Learned estimates of DFT results for possibly hypothetical materials (not calculations).

Task: estimate the ML-r2SCAN+rVV10 shifted to the HSE06 gap result for Rb2ZrTcCl6O4 (space group I4/mmm, No. 139).
Answer: refractive index at 589 nm (along c) 1.90

Q: What does ML-r2SCAN+rVV10 shifted to the HSE06 gap give for Sb4H3Pb3Cl5O8 (space group P21212, No. 18)?
A: The refractive index at 589 nm (along c) is 2.17.

Task: estimate the ML-r2SCAN shifted to the HSE06 gap result for La5O4F7 (space group C2, No. 5).
Answer: refractive index at 589 nm (along c) 1.78

Task: estimate the ML-r2SCAN shifted to the HSE06 gap result for SrGd2S2F4 (space group I4/mmm).
Answer: refractive index at 589 nm (along c) 2.03

Task: estimate the ML-r2SCAN shifted to the HSE06 gap result for Ca5(AsO4)3Cl (space group P63, No. 173).
Answer: refractive index at 589 nm (along c) 1.75

Task: estimate the ML-r2SCAN+rVV10 shifted to the HSE06 gap result for Ga2O2NCl5 (space group P-1).
Answer: refractive index at 589 nm (along c) 1.77

Task: estimate the ML-r2SCAN shifted to the HSE06 gap result for Rb6CuF8 (space group I4/mmm, No. 139).
Answer: refractive index at 589 nm (along c) 1.40

Q: What does ML-r2SCAN shifted to the HSE06 gap give for SnC (space group P63mc)?
A: The refractive index at 589 nm (along c) is 3.18.

Q: What does ML-r2SCAN shifted to the HSE06 gap give for Ba6In2Ti4O17 (space group P63/mmc, No. 194)?
A: The refractive index at 589 nm (along c) is 2.08.

Q: What does ML-r2SCAN shifted to the HSE06 gap give for Mg2UPuO8 (space group Cmmm, No. 65)?
A: The refractive index at 589 nm (along c) is 2.45.

Task: estimate the ML-r2SCAN shifted to the HSE06 gap result for Ge2Sb2Te2Se3 (space group P-1, No. 2).
Answer: refractive index at 589 nm (along c) 5.23

Q: What does ML-r2SCAN shifted to the HSE06 gap + SOC give for Ag3Bi3HfSe8 (space group R-3m, No. 166)?
A: The refractive index at 589 nm (along c) is 5.05.